# A fitted model's guesses (not calculations)

With ML-DFT-r2SCAN, we obtain for La2MgAg3Mn4 [P-4m2] a plasma frequency ωp of 2.50 eV.
Calculations on tetragonal TiTl2Sc3 [P4/mmm] with ML-DFT-r2SCAN yield a plasma frequency ωp of 2.65 eV.
Calculations on hexagonal ScMn2Al9 [P6/mmm] with ML-DFT-r2SCAN yield a plasma frequency ωp of 2.82 eV.
Calculations on ScRu2GeP [Cmcm] with ML-DFT-r2SCAN yield a plasma frequency ωp of 3.42 eV.
With ML-DFT-r2SCAN, we obtain for orthorhombic Nb5V4Au [Immm] a plasma frequency ωp of 3.42 eV.
Calculations on tetragonal Si5Au4Ga [P4/mmm] with ML-DFT-r2SCAN yield a plasma frequency ωp of 5.24 eV.
Calculations on orthorhombic RhZn5 [Immm] with ML-DFT-r2SCAN yield a plasma frequency ωp of 5.81 eV.
Calculations on Ge3SiTe5 [P31m] with ML-r2SCAN+rVV10 yield a plasma frequency ωp of 2.67 eV.
With ML-DFT-r2SCAN, we obtain for CaRhCuGe2 [C2/m] a plasma frequency ωp of 4.28 eV.
Calculations on tetragonal RhCu2Be3 [P4/mmm] with ML-DFT-r2SCAN yield a plasma frequency ωp of 6.43 eV.
Calculations on Au7Ga [Fm-3m] with ML-DFT-r2SCAN yield a plasma frequency ωp of 6.77 eV.
Calculations on tetragonal FeCu4Zn5 [P4/mmm] with ML-DFT-r2SCAN yield a plasma frequency ωp of 6.96 eV.
Calculations on NbBi [Pmma] with ML-r2SCAN+rVV10 yield a plasma frequency ωp of 3.69 eV.
Calculations on Ho2GeBPd4 [P-3m1] with ML-DFT-r2SCAN yield a plasma frequency ωp of 4.24 eV.
Calculations on kappa-Hf9Os4B with ML-DFT-r2SCAN yield a plasma frequency ωp of 1.70 eV.
With ML-DFT-r2SCAN, we obtain for trigonal F4Cu7Au [P-3m1] a plasma frequency ωp of 3.82 eV.
Calculations on tetragonal YPt3Zn [I4mm] with ML-DFT-r2SCAN yield a plasma frequency ωp of 3.91 eV.
Calculations on orthorhombic Sr8Pt2Au3 [Cmmm] with ML-DFT-r2SCAN yield a plasma frequency ωp of 2.39 eV.
Calculations on YCuSn [P63mc] with ML-DFT-r2SCAN yield a plasma frequency ωp of 1.95 eV.
Calculations on tetragonal YPd5Au2 [I4/mmm] with ML-DFT-r2SCAN yield a plasma frequency ωp of 3.95 eV.
Calculations on orthorhombic ScTiMn4Ge4 [Fmm2] with ML-DFT-r2SCAN yield a plasma frequency ωp of 1.82 eV.
Calculations on monoclinic Au2TaF3 [P21/m] with ML-DFT-r2SCAN yield a plasma frequency ωp of 2.97 eV.
Calculations on monoclinic Ti3Pt2Zn4 [C2/m] with ML-DFT-r2SCAN yield a plasma frequency ωp of 2.95 eV.
With ML-DFT-r2SCAN, we obtain for tetragonal Ca2MgY [P4/mmm] a plasma frequency ωp of 2.91 eV.
Calculations on cubic ZrNb2Tc [Fm-3m] with ML-DFT-r2SCAN yield a plasma frequency ωp of 6.73 eV.
With ML-DFT-r2SCAN, we obtain for NiCu4Al [P-6] a plasma frequency ωp of 6.34 eV.
Calculations on SrAgSn3 [Cmcm] with ML-DFT-r2SCAN yield a plasma frequency ωp of 4.68 eV.
Calculations on hexagonal Ru5Pt [P63/mcm] with ML-DFT-r2SCAN yield a plasma frequency ωp of 6.54 eV.
Calculations on Sr2InBiP [P21/m] with ML-DFT-r2SCAN yield a plasma frequency ωp of 2.49 eV.
With ML-DFT-r2SCAN, we obtain for tetragonal Al6Ga10Ni3Au5 [P4/mmm] a plasma frequency ωp of 5.55 eV.
Calculations on Ca2TaAl2Pt3 [P-6m2] with ML-DFT-r2SCAN yield a plasma frequency ωp of 3.60 eV.
Calculations on orthorhombic Mo6GeC [Pca21] with ML-DFT-r2SCAN yield a plasma frequency ωp of 4.20 eV.